We used a machine-learned model to estimate what the named method would give for every value below; these are not calculations or measurements. Some random noise has been added.

Estimated HSE06 binding energy (positive if they attract) (between neutral defects) for a complex of barium on the silicon site and strontium on the silicon site (Ba_Si–Sr_Si) in 4H-silicon carbide: about 0.1 eV.
This section concerns Ni$_{\mathrm{Al}}$-Cr$_{\mathrm{i}}$ in corundum (Al$_{2}$O$_{3}$), whose binding energy (positive if they attract) (between neutral defects) in estimated HSE06 is 2.9 eV.
Q: What is the estimated HSE06 pair binding energy (energy cost of separating the pair) for neutral pair from neutral constituents for Nb on Ge's site next to P on Ge's site in zinc-blende SiGe (F-43m, an ordered alloy)? A: 0.2 eV.
According to estimated r2SCAN+rVV10, the work of separation (relaxed separated slabs minus the joined interface, per unit area, with the impurity on its preferred side) for the Co(0001)/Sr-terminated SrHfO₃(101) interface after the addition of S impurities at 8.3e14 cm⁻² (remark: this method failed a lab check: a work of adhesion's change between two substrates) equals about 0.8 J m-2.
